Approximate values from a learned model for materials that may not exist (not first-principles results):

| Crystal | Symmetry | System | Method | Remark | Result |
|---|---|---|---|---|---|
| Co4PtGa5 | P4/mmm | - | ML-r2SCAN meta-GGA | - | Curie–Weiss temperature 191 K |
| C13H12GaCl3N2 | P-1 | - | ML-r2SCAN + SOC | - | conduction band spin splitting parameter αc 0.0000 eV Å |
| La3Y4In4 | Immm | - | ML-r2SCAN meta-GGA | - | DOS at the Fermi level 0.673 per eV per atom |
| La3AlO6 | Cmc21 | La vacancy, in the growth that favours it most | ML-r2SCAN with HSE06 band edges | further charges may be stable | defect formation energy at the valence band maximum (q = +2) 3.24 eV |